Learned estimates of DFT results for possibly hypothetical materials:

According to ML-r2SCAN+rVV10, the (3 0 -2) facet of monoclinic BiAlS3 (space group #14) (from the bulk band edges) has an ionization potential (IP) of 6.28 eV.
At the ML-DFT-HSE06 level, the (0001) facet of rhombohedral P2Te2Se (space group #166) (from the bulk band edges) shows an ionization potential (IP) of 4.84 eV.
According to ML-DFT-r2SCAN, the (1 0 0) facet of tetragonal C24H20N2O12 (space group #127) (from the bulk band edges) has an ionization potential (IP) of 5.91 eV.
At the ML-DFT-r2SCAN level, the (1 1 0) facet of tetragonal Ag2ZnGeTe4 (space group #82) (from the bulk band edges) shows an ionization potential (IP) of 5.33 eV.